formula & space group & theory & onset of direct absorption at 1 per μm [eV] \\
\hline
As1 P2 Rb2 & #69 & ML-r2SCAN+rVV10 shifted to the HSE06 gap & 1.4 \\
Ac1 Ag3 Cl1 F3 Se1 & #9 & ML-r2SCAN shifted to the HSE06 gap & 2.4 \\
Ag3 F6 Na3 S6 W2 & #148 & ML-r2SCAN shifted to the HSE06 gap & 2.8 \\
Ag1 Al2 F1 Te3 & #8 & ML-r2SCAN+rVV10 shifted to the HSE06 gap & 2.5 \\